Estimated by a model fitted to DFT

formula  method  remark  work of separation [J/m²]
Pm-3m YZn(111) on P6/mmm CoSn(10-10)  ML-estimated r2SCAN+rVV10  -  3.07
Fd-3m YNi2 (111)/P63/mcm Ta5N6 (0001) junction  ML-estimated r2SCAN+rVV10  -  4.62
W5Si3 (101)/Cd (0001) interface  ML-estimated r2SCAN+rVV10  this method has passed no lab check, and failed one on pairs that react  2.18
Fm-3m Ag (110)/Fm-3m LaH2 (111) junction  ML-estimated r2SCAN+rVV10  -  1.5
Pm-3m TiRe (111)/I41/amd MoB (001) junction  ML-estimated r2SCAN+rVV10  -  5
Im-3m Li (110)/P63/mmc Ho (0001) junction  ML-estimated r2SCAN+rVV10  -  1.53
F-43m TiNiSn (110)/P-3m1 Li2CeP2 (0001) junction  ML-estimated r2SCAN+rVV10  -  1.32
Fm-3m PbS (100)/F-43m CdSe (100) junction  ML-estimated r2SCAN+rVV10  -  0.58
P21/m TaSe3 (001)/Fm-3m Ag (111) junction  ML-estimated r2SCAN+rVV10  -  1.01
Pm-3m LaPb3 (111)/Pm-3m YZn (100) junction  ML-estimated r2SCAN+rVV10  -  1.96
Pnma GdScO3(100) on R-3m KErTe2(10-14)  ML-estimated r2SCAN+rVV10  -  0.81
CoSi2 (111)/Al (111) interface  ML-estimated r2SCAN+rVV10  this method has passed no lab check, and failed one on pairs that react  2.34
Pm-3m TiRe (100)/R-3m NaRhO2 (10-14) junction  ML-estimated r2SCAN+rVV10  this method failed a lab check: work of separation  4.56
P4/mmm CuAu (110)/Fddd RuAl2 (001) junction  ML-estimated r2SCAN+rVV10  this method failed a lab check: work of separation  3.04
Cmc21 Si2N2O (110)/P63mc BeO (0001)A junction  ML-estimated r2SCAN+rVV10  -  2.42
Fm-3m Ag (100)/Im-3m Ta (100) junction  ML-estimated r2SCAN+rVV10  -  2.91